Task: estimate the ML-r2SCAN meta-GGA result for Mg$_2$RuPt$_9$ in P4/mmm, No. 123.
Answer: smallest principal plasma frequency 2.9 eV

Q: What does ML-r2SCAN meta-GGA give for RhNi$_7$P$_2$ in P4/mbm, No. 127?
A: The interband imaginary permittivity ε″ at 0.5 eV is 93.

Q: What does ML-r2SCAN meta-GGA give for Zr$_{30}$BeAl$_4$CPb$_{18}$ in P$\bar{3}$1m, No. 162?
A: The Young's modulus (Y) is 155 GPa.

Q: What does ML-r²SCAN+U give for Cu$_4$Si$_2$GeO$_{10}$ in P$\bar{1}$, No. 2 (at 300 K)?
A: The C$_v$-weighted anharmonic phonon linewidth as % of frequency is 2.4.